{"compound": "Cs3Y8Te6P6N15", "space_group": "P1", "method": "ML-DFT-r2SCAN", "bulk modulus B_0 [GPa]": 50.6}
{"compound": "InAsSb (Sb content 12.5%)/ZnTe heterostructure on In0.25Ga0.75As(001)", "method": "ML-HSE06+SOC", "remark": "this method failed a lab check", "valence band offset E_v(first layer) − E_v(second layer) [eV]": 0.22}
{"compound": "TlCs2SbBr6", "space_group": "R3", "method": "ML-r2SCAN+rVV10", "CBM effective mass [m0]": 0.58}
{"compound": "Sc6HfSe8", "space_group": "R32", "method": "ML-DFT-r2SCAN", "electron-phonon resistivity at 300 K [μΩ-cm]": 60}
{"compound": "diiron trioxide (10-10)", "space_group": "P6_3/mmc", "method": "ML-DFT-r2SCAN", "valence band maximum below the vacuum level [eV]": 5.83}
{"compound": "Cs2ZnGeS4", "space_group": "I-4", "method": "ML-DFT-r2SCAN", "direction-averaged phonon thermal conductivity of the isotopically pure crystal at 300 K from the Boltzmann transport equation with r2SCAN [W/mK]": 0.97}
{"compound": "MoVSb", "space_group": "I4mm", "method": "ML-DFT-r2SCAN", "estimated bandgap [eV]": 0.00}
{"compound": "Mg2MnO3", "space_group": "P-3m1", "method": "ML-DFT-r2SCAN", "formation energy per atom [eV per atom]": -2.61}
{"compound": "TeBiOx glass (Te:Bi = 86:14)", "method": "ML-r2SCAN+rVV10", "remark": "a learned potential made the glass", "density ρ [g/cm^3]": 6.02}
{"compound": "1T-TaSe2–SnS2 monolayer interface", "method": "ML-r2SCAN+rVV10", "energy per unit area to separate the interface into unrelaxed slabs [J m-2]": 0.24}
{"compound": "InSb/In0.75Al0.25As0.25P0.75 heterostructure on GaP(001)", "method": "ML-HSE06+SOC", "remark": "this method failed a lab check", "valence band offset E_v(first layer) − E_v(second layer) [eV]": 1.71}
{"compound": "amorphous ScGaO3 on GaN", "method": "ML-r2SCAN with hybrid band edges", "remark": "a learned potential made the glass; this method failed a lab check", "electron injection barrier [eV]": 1.17}
{"compound": "CoBa on amorphous ZrO2", "method": "ML-DFT-r2SCAN", "remark": "a learned potential made the glass; this method failed a lab check", "eWF [eV]": 3.54}
{"compound": "RbScI4", "space_group": "C2/c", "method": "ML-DFT-HSE06", "estimated bandgap [eV]": 3.34}
{"compound": "La2Ir3Sn (01-18)", "space_group": "R-3m", "method": "ML-RPBE", "E_ad of O using RPBE [eV]": -0.96}
{"compound": "Sr2VO3(PO4)", "space_group": "Cm", "system": "Sr–V antisite pair, charge: 0", "method": "ML-DFT-r2SCAN", "energy cost of swapping two nearby atoms [eV]": 5.86}
{"compound": "Na4YTi3Se8", "space_group": "R-3m", "method": "ML-DFT-HSE06", "formation energy per atom [eV per atom]": -1.52}
{"compound": "Bi2(WO4)3", "space_group": "P2_1/c", "method": "ML-DFT-r2SCAN", "CBM effective mass [m0]": 2.38}
{"compound": "Ge–Te–S glass (41 at.% Ge, 22 at.% Te and 37 at.% S)", "method": "ML-r2SCAN with HSE06's shift", "remark": "a learned potential made the glass; this method failed a lab check", "estimated Tauc-plot optical bandgap [eV]": 0.89}
{"compound": "ordered ZnIn1.5Ga1.5As3S", "space_group": "Pnma", "method": "ML-r2SCAN+rVV10", "estimated bandgap [eV]": 0.53}
{"compound": "Cu(110)–Bi2Se3 monolayer interface", "method": "ML-r2SCAN+rVV10", "energy per unit area to separate the interface into unrelaxed slabs [J m-2]": 1.64}
{"compound": "LaCuP", "space_group": "P63/mmc", "system": "La and Cu on each other's sites, charge: 0", "method": "ML-DFT-r2SCAN", "energy cost of swapping two nearby atoms [eV]": 5.45}
{"compound": "amorphous SiO2/HfO2 stack with an oxide layer whose cations are 75% beryllium and 25% gadolinium", "method": "ML-DFT-r2SCAN", "remark": "a learned potential made the glass; this method failed a lab check; the HfO2 is largely crystalline", "threshold voltage shift ΔV_th [V]": -0.089}
{"compound": "amorphous Al43Si31Y26 oxide", "method": "ML-DFT-HSE06", "remark": "a learned potential made the glass", "estimated energy gap including band tails [eV]": 5.58}